Machine-learning estimates, not calculations

At the estimated r2SCAN+rVV10 level, a film of BaMoO3 (110) [Pm-3m] on NbIr3 (110) [Pm-3m] shows an interface separation energy of 2.8 J/m². According to estimated r2SCAN+rVV10, a film of Ni (100) [Fm-3m] on SrNbO3 (010) [Pnma] has an interface separation energy of 2.8 J/m². According to estimated r2SCAN+rVV10, a film of CaMg2N2 (0001) [P-3m1] on MoS2 (0001) [R3m] has an interface separation energy of 0.5 J/m². According to estimated r2SCAN+rVV10, Fm-3m Co(111) on R-3m BaGeF6(01-12) (remark: this method failed a lab check: work of separation) has an interface separation energy of 0.51 J/m². According to estimated r2SCAN+rVV10, a film of In (101) [I4/mmm] on BaO (100) [Fm-3m] (remark: this method failed a lab check: work of separation) has an interface separation energy of 0.69 J/m². At the estimated r2SCAN+rVV10 level, a film of Cd (0001) [P6_3/mmc] on Ba3As2O8 (0001) [R-3m] (remark: this method failed a lab check: work of separation) shows an interface separation energy of 0.49 J/m². According to estimated r2SCAN+rVV10, a film of Ca (100) [Fm-3m] on Co (100) [Fm-3m] has an interface separation energy of 2.47 J/m². At the estimated r2SCAN+rVV10 level, Pt3Sn (111) on top of HfN (001) (remark: this method has passed no lab check, and failed one on pairs that react) shows a work of interfacial separation per unit area of 3.41 J/m². According to estimated r2SCAN+rVV10, a film of GaPO4 (10-12) [P3_121] on GaAsO4 (01-12) [P3_121] has an interface separation energy of 1.68 J/m². According to estimated r2SCAN+rVV10, a film of TiB (001) [Pnma] on MnBi (10-10) [P6_3/mmc] has an interface separation energy of 2.47 J/m². According to estimated r2SCAN+rVV10, a film of YMg (100) [Pm-3m] on KLaO2 (0001) [R-3m] (remark: this method failed a lab check: work of separation) has an interface separation energy of 0.26 J/m². According to estimated r2SCAN+rVV10, a film of Ni3Sn4 (001) [C2/m] on Pd (111) [Fm-3m] has an interface separation energy of 3.34 J/m².